# Machine-learning estimates for materials that may not exist

With ML-r²SCAN+rVV10, we obtain for monolayer WSe2 on Sb(01-12) an ideal work of separation (unrelaxed) of 0.3 J/m².
Calculations on Mg migration by the interstitial mechanism in MgZn3O4 (space group P-43m) (charge: 2, path: the easiest) with ML-HSE06 on a learned potential's paths yield a migration energy of 1.2 eV.
Calculations on BaHgS2 (space group I4/mcm) with ML-DFT (r2SCAN) yield a high-frequency dielectric constant of 5.8.
Calculations on a-Te<sub>82</sub>In<sub>18</sub> with ML-r²SCAN+rVV10 (remark: a learned potential made the glass) yield an E of 21 GPa.
Calculations on the barium strontium chromium oxide BaSrCr<sub>2</sub>O<sub>8</sub> (space group P-3m1) with ML-DFT (r2SCAN) yield a m<sub>h</sub>* of 3.0 m₀.
With ML-hybrid DFT (HSE06), we obtain for Ni on Zn's site in ZnBe2Se3 (space group Cc) (remark: further charges may be stable) a donor level (0/+) above E<sub>v</sub> of 0.0 eV.
Calculations on BiSbClF7 (space group P-1) with ML-hybrid DFT (HSE06) yield an estimated E<sub>g</sub> of 5.1 eV.
Calculations on a Se-on-Ba antisite defect (Se<sub>Ba</sub>) in ordered BaSe<sub>0.25</sub>S<sub>0.75</sub> (space group Pmn2<sub>1</sub>) with ML-hybrid DFT (HSE06) (remark: further charges may be stable) yield a donor level (0/+) above E<sub>v</sub> of 0.7 eV.
Calculations on a-Si<sub>0.95</sub>La<sub>0.05</sub>O<sub>1.39</sub>N<sub>0.39</sub> with ML-DFT (r2SCAN) (remark: a learned potential made the glass) yield a form. energy of -2.5 eV/atom.
With ML-DFT (r2SCAN), we obtain for the lithium titanium gallium arsenide Li<sub>3</sub>Ti<sub>5</sub>Ga<sub>20</sub>As<sub>28</sub> (space group Cm) an estimated E<sub>g</sub> of 0.0 eV.
Calculations on the (10-1) facet of thallium zirconium fluoride TlZrF<sub>7</sub> (space group P2<sub>1</sub>/c) (from the bulk band edges) with ML-DFT (r2SCAN) yield an IP of 10.8 eV.
Calculations on a neutral vacant C site (Va<sub>C</sub>) in manganese tin carbide Mn<sub>3</sub>SnC (space group Pm-3m) (C-rich) with ML-DFT (r2SCAN) yield a formation energy of 0.5 eV.